Estimated by a model fitted to DFT

## LaS(100)/VTc(110)
ML-estimated r2SCAN+rVV10 results
work of separation per unit area: 2.14 J/m^2

## CoPt(101)/rhombohedral Al₂O₃(011̄2)
ML-estimated r2SCAN+rVV10 results
remark: this method failed a lab check: work of separation
work of separation per unit area: 1.82 J/m^2